compound; symmetry; method; static εr
KBa₄AuS₄; I4/mmm, No. 139; ML-r2SCAN; 13.5
MnFe₃ScIn₃O₁₂; Pmma, No. 51; ML-r2SCAN+U and HSE06; 18.6
Sc₂Zr₅O₁₃; R3, No. 146; ML-r2SCAN; 32.2
Cs₂Li₂CaAl₂F₁₂; P-1, No. 2; ML-r2SCAN; 6.9
RbBrO2F2; Pca21; ML-r2SCAN; 5.19
KPb₅ScO₁₂; Cm, No. 8; ML-r2SCAN and r2SCAN+rVV10; 15.8
LuTaO₃; R-3, No. 148; ML-r2SCAN; 16.4
BaHo2TiN4; Fmm2; ML-r2SCAN; 26.9
RbCdI3; Pm-3m; ML-r2SCAN and r2SCAN+rVV10; 15.5
Fr₂LiAl₃F₁₂; R-3m, No. 166; ML-r2SCAN; 7.7
BaTiSiO₅; I4/m, No. 87; ML-r2SCAN+U and HSE06; 24.9
ordered Mg₂AlAgTe₃.₅Se₀.₅; Pbcm, No. 57; ML-r2SCAN and r2SCAN+rVV10; 8.6
GeNbWO₅N; Cc, No. 9; ML-r2SCANh; 27.3
Be₂C₅O₁₂; P2₁2₁2₁, No. 19; ML-r2SCAN; 3.70
CuAlSi₂As₄; I-42m, No. 121; ML-HSE06+D3; 12.0
LaHfTi₃MnO₉; P2₁2₁2₁, No. 19; ML-r2SCAN+U and HSE06; 27.9